crystal; space group; system; method; remark; (1-/0) thermodynamic transition level above the valence band edge [eV]
Na3SbO3; I-43m; nitrogen substituting for oxygen; ML-hybrid DFT (HSE06); further charges may be stable; 2.02